Estimates for ideal, clean interfaces

ML-r2SCAN+rVV10 gives R-3m MgCN2(01-12) on Pna21 CdP2(010) a work of separation of 0.4 J/m².
ML-r2SCAN+rVV10 gives tetragonal NbAs(001) deposited on cubic LaS(100) a work of separation of 2.2 J/m².
ML-r2SCAN+rVV10 gives Cmcm BaZnOS(011) on R-3 ZnSnF6(01-12) a work of separation of 0.5 J/m².
ML-r2SCAN+rVV10 gives Cmcm Zr3AlN(001) on P21/c MoO2(010) a work of separation of 2.9 J/m².